Estimates, from a fitted model

For each compound: ML-estimated formation enthalpy per atom [eV/atom]; ML-estimated point of fusion [K]; ML-estimated Debye temperature [K]; ML-estimated coefficient of thermal conductivity [W/m·K]
Pd3Sb: -0.48 1338 210 14
NF4Lu(SO4)2: -1.89 533 230 1.4
HoZnO2: -2.89 1930 340 3.8
RuTa2: -0.33 2597 320 26
LaO2: -3.27 2513 410 6.0
Cd3Te2Br2: -0.72 915 140 0.64
Rb3BN2: -0.55 894 190 1.5
Ho5Sb3: -1.10 2298 220 6.2
ZrNbCl9: -1.68 546 180 0.9
Sc2O2(CO3) (C2/c, monoclinic): -3.07 1849 590 6.3
HfAl4O8: -3.54 2241 680 5.1
HgRbI2: -0.98 587 88 0.40
Al12MgO19: -3.46 1990 890 10
SmBSe3: -1.20 1270 230 1.4
Ga11Rh4: -0.48 1079 340 3.2
LaRh: -0.71 1487 180 33
Li0.2Na0.8Hg: -0.28 606 130 27
LiH2BO3: -1.95 630 460 1.9
Na3Sm2Ni8As2P4: -0.76 1417 340 14
Ca3Sn4: -0.60 1159 230 10
BaS4: -1.08 927 210 1.2
ZnSi3Sb2O12: -2.38 1524 540 5.0
sulphur dichloride: -0.26 293 150 2.0
tellurium disulfide: 0.00 567 180 1.8
CaFeI5: -0.94 736 120 0.70
Ge2H8K3O16: -1.06 577 320 1.2
KBeFe3H12: -0.09 686 420 2.5
Ce0.68Eu0.32O1.85: -3.69 2559 400 5.3
NaAg9Se5: -0.23 1082 150 0.24
HfPb2O6: -1.88 1705 360 10
Li2Se0.9S0.1: -1.46 1476 400 5.2
KH2BrO: -1.41 573 220 1.2